glassy titanium zirconium aluminum oxide (Zr/(Ti+Zr+Al) = 0.21, Al/(Ti+Zr+Al) = 0.13)
functional: ML-r²SCAN
remark: a learned potential made the glass
static dielectric constant: 26

amorphous Sr86Lu14 oxynitride with 25% N
functional: ML-r²SCAN
remark: a learned potential made the glass
static dielectric constant: 15